Throughout this document, values are a machine-learned model's estimates of what the named functional would produce, not calculations or measurements. Some random noise has been added.

For Si on a host lattice site at the boundary between Ge(110) and a film of AuGa (relaxed from COD 9008926) (remark: an idealized interface), the ML-r2SCAN segregation energy (minimum dopant energy over interface sites minus its energy within the semiconductor) is about -0.4 eV.
For In on a host lattice site at the interface of Re (hcp) on SiGe(110) (remark: an idealized interface), the best-site segregation energy expected from ML-r2SCAN is -1.35 eV.
Our ML-r2SCAN estimate of the dopant segregation energy (best interface site relative to the semiconductor interior, negative if the interface is preferred) for Mg on a host lattice site at the interface of CoSi on SiGe(110) (remark: an idealized interface) is about -1.86 eV.
For an interface between TaSi2 (CrSi2 type) and Ge(110) containing interstitial W (remark: an idealized interface), the ML-r2SCAN solute segregation energy (energy with the dopant at its preferred interface site less that with it in the semiconductor) is about -3.82 eV.
For the interface segregation energy of an extra B atom between lattice sites placed at the Yb3Si5-on-Ge(001) interface (remark: an idealized interface), ML-r2SCAN yields -1.4 eV.
ML-r2SCAN predicts the dopant segregation energy (positive if the dopant prefers the semiconductor interior to every interface site) for an extra Cu atom between lattice sites sitting between the IrGa film and the Si(111) surface (remark: an idealized interface) to be about -1.10 eV.
Within the ML-r2SCAN approximation, the interfacial segregation energy for the Na interstitial in the interfacial region of Nb3Sn (relaxed from COD 1523423)/Si(001) (remark: an idealized interface) takes the value -1.7 eV.
For the Ge_Si substitutional defect at the interface that Si(111) forms with Gd5Si3 (remark: an idealized interface), the segregation energy at the ML-r2SCAN level of theory is -0.1 eV.
The value we adopt for the ML-r2SCAN dopant segregation energy (best interface site relative to the semiconductor interior, negative if the interface is preferred) of the Ti interstitial at the boundary between Si(001) and a film of amorphous In0.8Nb0.2O1.7 (remark: an idealized interface; a learned potential made the glass) is -1.7 eV.
Entry for Pt2Ge (Fe2P type) on Si(001) with a single Ta interstitial at the interface (remark: an idealized interface): ML-r2SCAN segregation energy (best interface site versus semiconductor bulk, negative values favour pile-up) = -3.3 eV.
For a system consisting of the W interstitial in the interfacial region of Ca5Ge3 (relaxed from COD 1525750)/Si(110) (remark: an idealized interface), the ML-r2SCAN interfacial segregation energy (energy at the preferred interface site, taking the semiconductor interior as zero) is about -1.4 eV.
